Q: What does ML-r2SCAN+rVV10 and r2SCAN give for MgAs2Te4 (R-3m, rhombohedral)?
A: The frequency of the strongest IR mode is 68 cm^-1.

Task: estimate the ML-r²SCAN result for Yb2O3 (Ia-3).
Answer: frequency of the strongest IR mode 327 cm^-1